Estimates for ideal, clean interfaces

hcp Er (0001)/apatite Ca₅P₃O₁₂F (0001) by ML-r2SCAN+rVV10 (remark: this method failed a lab check: work of separation) -> work per unit area to separate the interface into two free surfaces 1.34 J/m^2
Fm-3m Cs2SnCl6(100) on I4/mmm Ca4As2O(001) by ML-r2SCAN+rVV10 -> work per unit area to separate the interface into two free surfaces 0.21 J/m^2
cubic YB₁₂ (100)/monoclinic Y₂MoO₆ (100) by ML-r2SCAN+rVV10 (remark: this method failed a lab check: work of separation) -> work per unit area to separate the interface into two free surfaces 2.11 J/m^2
Li (110)–SrO-terminated cubic perovskite-structured SrTiO₃ (001) interface by ML-r2SCAN+rVV10 (remark: this method failed a lab check: a work of adhesion's change between two substrates) -> reversible work per unit area to separate the interface into two free surfaces 0.92 J/m^2